Task: estimate the ML-r2SCAN meta-GGA result for rhombohedral CaPdRhGa [R3m, no. 160].
Answer: ħω_p 4.84 eV

Task: estimate the ML-r2SCAN meta-GGA result for Sr2Mg2Ga [C2/c].
Answer: ħω_p 2.57 eV

Q: What does ML-r2SCAN meta-GGA give for Hf2TaC2Te [P63/mmc]?
A: The ħω_p is 4.04 eV.

Task: estimate the ML-r2SCAN meta-GGA result for tetragonal Sr2Au3Cu4Sb [P-4m2, no. 115].
Answer: ħω_p 3.98 eV

Q: What does ML-r2SCAN meta-GGA give for PuSb [Pm-3m]?
A: The ħω_p is 2.52 eV.

Q: What does ML-r2SCAN meta-GGA give for Y2Sc3Cu2 [C2/m]?
A: The ħω_p is 1.99 eV.

Task: estimate the ML-r2SCAN meta-GGA result for rhombohedral BaIr2Cu [R3m, no. 160].
Answer: ħω_p 3.99 eV

Q: What does ML-r2SCAN+rVV10 give for La4PtSe3 [Cmmm]?
A: The ħω_p is 2.43 eV.

Q: What does ML-r2SCAN meta-GGA give for Y2Nb3Co2B2C25 [R32]?
A: The ħω_p is 1.97 eV.

Q: What does ML-r2SCAN meta-GGA give for tetragonal Ru3AlGe2 [P4/mmm, no. 123]?
A: The ħω_p is 6.23 eV.

Q: What does ML-r2SCAN meta-GGA give for monoclinic Mg2Ga2Si6B5Pd5 [C2/m, no. 12]?
A: The ħω_p is 3.43 eV.

Q: What does ML-r2SCAN, from the Fermi surface give for Ti3Zn [P4/nmm]?
A: The average plasma frequency ωp is 3.26 eV.